Machine-learning estimates, not calculations

| Crystal | Functional | Remark | Result |
|---|---|---|---|
| Pm-3m HfRu (100) covered by C2/m CoGe (001) | ML-predicted r2SCAN+rVV10 | - | work of separation per unit area 4.8 J/m² |
| Ru(0001) on VB(101) (CrB structure) | ML-predicted r2SCAN+rVV10 | this method has passed no lab check, and failed one on pairs that react | interface separation energy 4.8 J/m² |
| Pm-3m ZrRh3 (111) covered by Fm-3m AcH2 (111) | ML-predicted r2SCAN+rVV10 | - | work of separation per unit area 2.6 J/m² |
| Pa-3 PdSb2(110) on P6/mmm HfB2(10-11) | ML-predicted r2SCAN+rVV10 | - | work of separation per unit area 2.5 J/m² |
| Pm-3m NbRh3(110) on Fm-3m Al(111) | ML-predicted r2SCAN+rVV10 | - | work of separation per unit area 4.8 J/m² |
| P42/mnm GeO2 (100) covered by I-4 ZnIn2Se4 (100) | ML-predicted r2SCAN+rVV10 | - | work of separation per unit area 0.2 J/m² |
| Fm-3m Pb (110) covered by I4/mcm Hf2Si (211) | ML-predicted r2SCAN+rVV10 | - | work of separation per unit area 2 J/m² |
| Pnma Pd3B (001) covered by P21/c Pt5Se4 (001) | ML-predicted r2SCAN+rVV10 | - | work of separation per unit area 1.7 J/m² |
| Pbam Y4C5(110) on R-3m RbDyO2(10-14) | ML-predicted r2SCAN+rVV10 | this method failed a lab check: work of separation | work of separation per unit area 1.2 J/m² |
| P63/mmc BN (0001) covered by R-3 YI3 (0001) | ML-predicted r2SCAN+rVV10 | - | work of separation per unit area 0.2 J/m² |
| C2/m TaTe2 (20-1) covered by I4/mmm TiAl3 (001) | ML-predicted r2SCAN+rVV10 | - | work of separation per unit area 1.3 J/m² |
| R32 Ni3S2 (10-11) covered by Pm-3m ScRh3 (111) | ML-predicted r2SCAN+rVV10 | - | work of separation per unit area 2.8 J/m² |
| I23 Bi12SiO20 (100) covered by I41/amd WB (001) | ML-predicted r2SCAN+rVV10 | this method failed a lab check: work of separation | work of separation per unit area 1.4 J/m² |
| C2/c BiVO4 (010) covered by C2/m NbAs2 (001) | ML-predicted r2SCAN+rVV10 | this method failed a lab check: work of separation | work of separation per unit area 1.9 J/m² |
| Cmmm Ta5B6(010) on Pm-3m MgAg(100) | ML-predicted r2SCAN+rVV10 | - | work of separation per unit area 3.3 J/m² |
| Ag(111) on LiTaO3(11−20) (lithium niobate structure) | ML-predicted r2SCAN+rVV10 | this method failed a lab check: a work of adhesion's change between two substrates | interface separation energy 0.7 J/m² |